* AlCrIrV (F-43m): ML-r²SCAN formation energy -0.56 eV atom⁻¹
* Br6MnN2Ti (Aea2): ML-r²SCAN+U+rVV10 formation energy -0.81 eV atom⁻¹
* Co23Lu6 (Fm-3m): ML-r²SCAN formation energy -0.17 eV atom⁻¹
* Ru2TaGe (P2/m): ML-r²SCAN formation energy -0.36 eV atom⁻¹